Estimated by a model fitted to DFT

Compound & Space group & System & Functional & Remark & Result \\
\hline
α-Al2O3 & - & nearest-neighbour pair of an interstitial H atom and one Cl atom in an interstitial position & surrogate HSE06 & - & binding energy (positive if they attract) (Cl_i(0) + H_i(+1) → Cl_i–H_i(+1)) 0.66 eV \\
Hf0.5Zr0.5O2 in hafnia's polar orthorhombic form, with Hf and Zr in alternate (001) planes & - & nearest-neighbour configuration of O at an interstitial site and S at a site normally held by O & ML-HSE06 & - & neutral binding energy 1.75 eV \\
alpha-quartz SiO2 & - & As_Si-Sc_Si pair & surrogate HSE06 & - & binding energy (positive if they attract) (As_Si(+1) + Sc_Si(0) → As_Si–Sc_Si(+1)) 0.58 eV \\
AlN & P63mc & Hf on interstitial sites carrying total charge +4, wurtzite & ML-predicted HSE06 & - & migration energy 2.01 eV \\
hexagonal La2O3 & - & C replacing an O atom paired with Cd in place of one La atom & ML-HSE06 & shallow levels aren't counted & thermodynamic charge transition level (+5/+3) from the valence band 2.46 eV \\
4H-SiC & P63mc & F_C-Si_i pair & ML-estimated HSE06 & shallow levels aren't counted & transition level above valence band (0/-1) 2.67 eV \\
zinc-blende ZnS & F-43m & Zr_Zn-Cl_i complex & ML-HSE06 & - & reaction energy gain for Zr_Zn(+2) + Cl_i(0) → Zr_Zn–Cl_i(+2) 0.4 eV \\
zinc-blende GaP & F-43m & calcium on the gallium site paired with a fluorine atom occupying a phosphorus site & surrogate HSE06 & - & binding energy evaluated at the conduction band's bottom 0.81 eV \\
wurtzite ZnO & - & substitutional Sn on the Zn sublattice next to a N atom at an interstitial site & ML-estimated HSE06 & - & binding energy at E_F = the conduction band's bottom 1.31 eV \\
h-BN & - & Zn occupying one B site adjacent to B on the N sublattice & ML-estimated HSE06 & shallow levels aren't counted & transition level for +2/+1 relative to the VBM 1.23 eV \\
zinc-blende GaAs & - & Sc replacing a Ga atom next to the Ga vacancy & ML-HSE06 & - & binding energy of the complex formed via Sc_Ga(0) + v_Ga(0) → Sc_Ga–v_Ga(0) 0.14 eV \\
diamond cubic Si & - & Ag_Si substitution next to a selenium atom occupying a silicon site & surrogate HSE06 & - & pair binding energy at total charge +2 1.24 eV \\